These calculated values have been blurred a little, so none is exact

{"formula": "cubic calcium difluoride", "case": "Fᵢ–Fᵢ center", "xc": "approximate HSE06", "association energy (Fᵢ (q = -1) + Fᵢ (q = 0) → (Fᵢ-Fᵢ) (q = -1), > 0 is attractive) [eV]": 0.02}
{"formula": "HfZrO₄ (hafnium zirconate)", "sg": "No. 7", "case": "Sc_Hf–Sc_Hf center, ordered alloy", "xc": "approximate HSE06", "association energy (neutral defects, > 0 is attractive) [eV]": 1.17}
{"formula": "monoclinic zirconium(IV) oxide", "sg": "No. 14", "case": "Oᵢ–Hᵢ center", "xc": "approximate HSE06", "association energy (Hᵢ (q = +1) + Oᵢ (q = +1) → (Hᵢ-Oᵢ) (q = +2), > 0 is attractive) [eV]": -0.08}
{"formula": "beta-trisilicon tetranitride", "case": "Oᵢ–V_Si center", "xc": "approximate HSE06", "remark": "v_Si–O_i can rearrange into a lower defect; v_Si can rearrange into a lower defect", "association energy (V_Si (q = -2) + Oᵢ (q = -1) → (V_Si-Oᵢ) (q = -3), > 0 is attractive) [eV]": 1.78}
{"formula": "MgO", "sg": "Fm-3m", "case": "Al on Mg's site next to Ti on Mg's site", "xc": "approximate HSE06", "association energy (neutral defects, > 0 is attractive) [eV]": -0.14}
{"formula": "hexagonal lanthanum sesquioxide", "sg": "No. 164", "case": "Hᵢ–Si_La center", "xc": "approximate HSE06", "association energy (neutral defects, > 0 is attractive) [eV]": 3.45}
{"formula": "wurtzite beryllium monoxide", "sg": "No. 186", "case": "V_O–V_O center", "xc": "approximate HSE06", "remark": "v_O–v_O(+4) may not be converged", "association energy (EF at the VBM, > 0 is attractive) [eV]": -2.28}
{"formula": "zinc-blende GaAs", "sg": "F-43m", "case": "Ga on As's site next to Te on As's site", "xc": "approximate HSE06", "association energy (EF at the CBM, > 0 is attractive) [eV]": 0.46}
{"formula": "elemental silicon-I", "case": "Sn_Si–Al_Si center", "xc": "approximate HSE06", "association energy (Al_Si (q = -1) + Sn_Si (q = 0) → (Al_Si-Sn_Si) (q = -1), > 0 is attractive) [eV]": -0.68}
{"formula": "quartz (silicon(IV) oxide)", "sg": "No. 154", "case": "V_Si–S_O center", "xc": "approximate HSE06", "remark": "S_O(+2) may not be converged; the host may rearrange around S_O(+2)", "association energy (EF at the VBM, > 0 is attractive) [eV]": 13.08}
{"formula": "theta-aluminum(III) oxide", "case": "F_O–F_O center", "xc": "approximate HSE06", "association energy (F_O (q = -1) + F_O (q = +1) → (F_O-F_O) (q = 0), > 0 is attractive) [eV]": 1.26}
{"formula": "2H-MoS2", "sg": "P63/mmc", "case": "F on S's site next to Ti on Mo's site", "xc": "approximate HSE06", "association energy (EF at the CBM, > 0 is attractive) [eV]": 0.71}